Machine-learning estimates, not calculations

crystal, symmetry, system, method, result
alpha-SnO, -, F_O-Be_i pair, estimated HSE06, pair binding energy (F_O(+1) + Be_i(+2) → F_O–Be_i(+3)) -0.41 eV
monoclinic HfO2, -, complex of a Sc_Hf substitution and Te replacing an O atom, surrogate HSE06, binding energy of the neutral pair 2.12 eV
silicon, -, "extra, interstitial Li atom beside interstitial Cl", ML-predicted HSE06, "binding energy, neutral complex from neutral partners 0.68 eV"
rhombohedral LaAlO3, R-3c, complex of Sc substituting for La and Ti at a La site, surrogate HSE06, association energy for Sc_La(0) + Ti_La(+1) → Sc_La–Ti_La(+1) 0.17 eV
4H-SiC, -, Cu on the C sublattice paired with the Cl-on-C substitution at nearest-neighbour distance, ML-predicted HSE06, complex binding energy for total charge -2 2.06 eV
wurtzite AlN, P63mc, nearest-neighbor pair of Zr in place of one Al atom and substitutional Sn on the Al sublattice, ML-predicted HSE06, energy released by the reaction Sn_Al(-1) + Zr_Al(0) → Sn_Al–Zr_Al(-1) 1.15 eV
β-Ga2O3, -, zirconium substituting for gallium paired with a beryllium atom at an interstitial site, ML-HSE06, fixed-charge binding energy for Zr_Ga(+1) + Be_i(0) → Zr_Ga–Be_i(+1) 0.18 eV
cubic BN, -, substitutional F on the N site adjacent to As at a site normally held by N, surrogate HSE06, fixed-charge binding energy (q = +2) 0.37 eV
cubic GaAs, -, Cd occupying one Ga site paired with B on the Ga sublattice at nearest-neighbour distance, ML-HSE06, binding energy of the complex formed via B_Ga(0) + Cd_Ga(-1) → B_Ga–Cd_Ga(-1) 0.11 eV
zinc-blende InP, -, Ga on P's site next to Si on P's site, surrogate HSE06, binding energy (attraction positive) for Ga_P(0) + Si_P(-1) → Ga_P–Si_P(-1) 0.29 eV
alpha-quartz GeO2, P3121, Hf on Ge's site next to Zn on Ge's site, surrogate HSE06, pair binding energy for a Fermi level at the conduction band's bottom 0.21 eV
HfSiO4, I41/amd, nearest-neighbour configuration of substitutional Zr on the Si site and Si substituting for O, ML-predicted HSE06, pair binding energy at total charge -1 0.57 eV
θ-Al2O3, C2/m, Ni interstitial immediately neighbouring an extra Li atom between lattice sites, ML-estimated HSE06, neutral-state association energy 0.51 eV
cubic Y2O3, Ia-3, S on the O site paired with a K interstitial, surrogate HSE06, charge-neutral pair binding energy 0.37 eV
"Hf0.5Zr0.5O2 in hafnia's polar orthorhombic form, with Hf and Zr in alternate (001) planes", -, Si_Hf-F_i pair, ML-predicted HSE06, binding energy (positive if they attract) (Si_Hf(0) + F_i(0) → Si_Hf–F_i(0)) 0.82 eV
C, Fd-3m, complex of Ni at an interstitial site and an extra Ni atom between lattice sites at nearest-neighbour separation, ML-HSE06, binding energy (positive if they attract) (Ni_i(0) + Ni_i(+1) → Ni_i–Ni_i(+1)) 0.75 eV